crystal	symmetry	functional	atomization energy per atom [eV/atom]
monoclinic Al2SeTeCl2	Cm	ML-r2SCAN+rVV10	3.8
CuNaF8	C2	ML-r²SCAN	2.6
hexagonal Zr6FeB2	P-62m	ML-r²SCAN	5.9
trigonal Re5PtN	P-3m1	ML-r²SCAN	7.1
tetragonal xenon difluoride	I4/mmm	ML-r2SCAN+rVV10	1.8
orthorhombic LiSc4TlAs2S10	Pmn21	ML-r²SCAN	4.5
cubic V3Sc	Pm-3n	ML-r²SCAN	4.4
rhombohedral MgIn2TiO6	R3	ML-r²SCAN	5.3
monoclinic RbPWO6	Cc	ML-r²SCAN	5.7
tetragonal Cr2Nb3Ge2	P-4m2	ML-r²SCAN	5.1
Sr4Sc8Si2B3C4	P-43m	ML-r²SCAN	5.1
orthorhombic MoSi3	Pmma	ML-r²SCAN	5.1